However they are worded, all statements below give machine-learned estimates of the named method's results, not calculations or measurements. Some random noise has been added.

Estimated r2SCAN+rVV10 puts the relaxed film-substrate work of separation for a layer of Au(001) on a substrate of MoB2(10-14) (rhombohedral MoB2 structure) with carbon at 1 monolayer coverage sandwiched between them (remark: this method has passed no lab check, and failed one on pairs that react) at about 1.1 J/m².
For an interface holding a sheet density of 7.4e14 sulfur atoms per cm² between Sn(100) and MoO2(-101) (tugarinovite structure) (remark: this method has passed no lab check, and failed one on pairs that react), the relaxed work of adhesion at the estimated r2SCAN+rVV10 level of theory is 0.8 J/m².
Density functional theory with estimated r2SCAN meta-GGA puts the film-substrate work of separation (including relaxation, with the impurity remaining on the surface where it is more stable) for an overlayer of Fe(110) on Pt-terminated PtCoO2(0001) (delafossite structure) with 8.8 boron atoms per square nanometre at the buried interface (remark: not checked against measurements) at 4.9 J/m².
The estimated r2SCAN meta-GGA prediction for the relaxed work of adhesion of Mo5Si3(101) (W5Si3 structure) covered first with chlorine at a coverage of 0.60 ML and then with Ag(111) (remark: not checked against measurements) is 0.36 J/m².
What does estimated r2SCAN meta-GGA give for the relaxed separation work of the Cd(0001)-on-ZrO2(111) (baddeleyite structure) interface carrying 1.1e15 atoms/cm² of chlorine (remark: not checked against measurements)? 0.15 J/m².
In the case of a single tellurium atom replacing Ge located at the Ge(100)/HfGe2 boundary (remark: an idealized interface), the segregation energy from estimated r2SCAN meta-GGA is -3.1 eV.
The best-site segregation energy for the ErSi (CrB type)/SiGe(100) heterointerface hosting tin on a host lattice site (remark: an idealized interface), according to estimated r2SCAN meta-GGA, is about -0.07 eV.
Estimated HSE06 hybrid DFT interstitial trapping energy for the vacancy-dopant cluster Be4V in Si (elemental silicon) after capturing the F_i defect (remark: all defects neutral): 3.17 eV.
The estimated HSE06 hybrid DFT value of the complex binding energy for neutral defects (energy cost of separating the pair) for a complex of barium on the titanium site and niobium on the titanium site (Ba_{Ti}–Nb_{Ti}) in rutile (titanium(IV) oxide) is 2.9 eV.
Question: For the sulfur interstitial placed at the a-Ho2Si2O7-on-Si(100) interface (remark: an idealized interface; a learned potential made the glass), what is the dopant segregation energy (positive if the dopant prefers the semiconductor interior to every interface site) in estimated r2SCAN meta-GGA? Answer: -2.40 eV.
With the estimated r2SCAN+rVV10 functional, the relaxed interfacial work of separation for an interface holding oxygen at a coverage of 1.88 ML between Sb(0001) and PdCoO2(01-12) (delafossite structure) (remark: this method has passed no lab check, and failed one on pairs that react) works out to 1.4 J/m².
Entry for the copper-vacancy pair (Cu$_{W}$–V$_{S}$) in 2H-WS$_2$ (P6$_3$/mmc, No. 194): estimated HSE06 hybrid DFT association energy (neutral defects, isolated defects minus complex) = 1.7 eV.
Result for an interface holding 5.5e14 atoms/cm² of boron between Ga(010) and Sr-terminated SrVO3(001) (cubic perovskite structure) (remark: not checked against measurements), estimated r2SCAN meta-GGA level, work of adhesion (energy per area to part the interface into relaxed surfaces, leaving the impurity where the energy is lower): 1.4 J/m².
For Rh(001) deposited over 0.44 ML of nitrogen on HfO2(001) (tetragonal zirconia structure) (remark: not checked against measurements), the separation energy per unit area (after relaxation, impurity kept on the side that minimizes the energy) at the estimated r2SCAN meta-GGA level of theory is about 0.37 J/m².
